Machine-learning estimates for real and hypothetical materials.

Calculations on an antimony dopant on a tellurium site in Tl2Ca4Te5 (space group P-3m1, trigonal) with ML-r2SCAN with HSE06 band edges (remark: further charges may be stable) yield a transition level above valence band (0/-1) of 0.03 eV. With ML-DD-RSH-CAM, we obtain for a tungsten dopant on an yttrium site in YOF (yttrium oxyfluoride) (space group P4/nmm, tetragonal) (remark: further charges may be stable) a transition level above valence band (0/-1) of 6.50 eV. With ML-r2SCAN+rVV10 with HSE06 band edges, we obtain for a tellurium-on-sulfur antisite defect in As2TeS2 (space group Pm, monoclinic) (remark: further charges may be stable) a transition level above valence band (0/-1) of 1.24 eV. Calculations on O vacancy in BiSbO4 (space group I-4) with ML-DD-RSH-CAM (remark: further charges may be stable) yield a transition level above valence band (0/-1) of 4.68 eV.